Estimates, from a fitted model

Columns: ML-estimated linear thermal expansion coefficient [10⁻⁶/K]; ML-estimated Debye temperature [K]; ML-estimated modulus of compression [GPa]; ML-estimated ΔH_f [eV/atom]; ML-estimated Youngs modulus [GPa]
CaCrGe2O6: 8.3 512 120 -2.38 150
CoNa2O2: 22.1 389 59 -1.50 72
GaSeTe2: 17.0 183 28 -0.36 41
AlCO4Rb: 16.6 363 42 -2.48 56
CsGeO5P: 12.4 379 58 -2.38 90
Ti0.16Hf0.84B2: 6.1 753 250 -1.09 547
Ga1.98Se0.02O3 (No. 167): 8.1 603 220 -2.23 260
O8PdSrTa2: 7.2 393 120 -2.57 180
CoKTe2: 20.7 203 35 -0.55 49
HoI3O12 (No. 176): 22.5 274 42 -0.76 58